Estimates, from a fitted model

Columns: ML-estimated Debye temperature [K]; ML-estimated formation energy [eV per atom]
TaRuPb is 208 -0.06
AlPb$_{2}$Ti$_{5}$ is 304 -0.32
RbCu$_{6}$Se$_{7}$ is 204 -0.35
Al$_{1.01}$Co$_{0.495}$Pd$_{0.49}$Rh$_{0.005}$ (Pm-3m) is 451 -0.71
Nd0.62Ho0.38 is 164 -0.06
ErAsO4 is 440 -2.72
Mn$_{0.58}$Zr$_{0.0116}$Fe$_{0.3751}$Ga$_{0.3333}$ is 381 -0.17
GeSb$_{4}$S$_{7}$ is 229 -0.30
SnCu$_{3}$Li$_{2}$ is 318 -0.18
Sn$_{2}$TaClO$_{4}$ is 250 -2.07
Mn$_{4}$AgLu is 296 -0.09
PrGaTe is 232 -1.21
Ba$_{0.85}$Ir$_{4}$Sb$_{11.95}$Si$_{0.05}$ is 245 -0.44
Ir$_{2}$Ag is 311 0.23
Si$_{0.4}$In$_{0.6}$Te is 160 -0.27
LaRh$_{2.1}$Ru$_{0.9}$Si$_{2}$ is 386 -0.94
PdGaB$_{2}$ is 425 -0.18
Pd$_{3}$IrSn$_{13}$Ta is 223 -0.30
Sn2Tl is 119 -0.01
Ba$_{0.94}$S$_{0.06}$ is 103 -0.24
PH$_{6}$SbC$_{4}$N$_{2}$F$_{6}$ is 219 -0.93
GaTi$_{2}$O is 469 -1.65
Ni$_{3}$LaP is 310 -0.78
RuPbAs$_{2}$O$_{7}$ is 304 -1.35
BaPPt$_{3}$ is 182 -0.86
La0.44Gd0.56 is 155 -0.06
YGe$_{2}$Pt$_{5}$ is 231 -0.79
Pd$_{2}$BiMg is 167 -0.54
GeBMo is 575 -0.32
Pb$_{0.85}$Mn$_{0.15}$F$_{2}$ is 216 -2.46
ZnSrSbF (P4/nmm) is 232 -1.90
CaGe$_{2}$B$_{2}$O$_{8}$ is 563 -2.53